Surrogate-model predictions

crystal & functional & remark & result \\
\hline
film of FePt (101) [P4/mmm] on TaAs (001) [I4$_1$md] & surrogate r2SCAN+rVV10 & - & interface separation energy 4.8 J/m^2 \\
film of TaAs (103) [I4$_1$md] on NaAlF$_4$ (010) [Cmcm] & surrogate r2SCAN+rVV10 & this method failed a lab check: work of separation & interface separation energy 0.2 J/m^2 \\
P63/mmc Os(10-10) on P-3m1 Ti2O(01-11) & surrogate r2SCAN+rVV10 & - & interface separation energy 5.1 J/m^2 \\
Os (0001)/SiO$_2$ (110) (rutile structure) stack & surrogate r2SCAN+rVV10 & this method failed a lab check: a work of adhesion's change between two substrates & work of interfacial separation per unit area 1 J/m^2 \\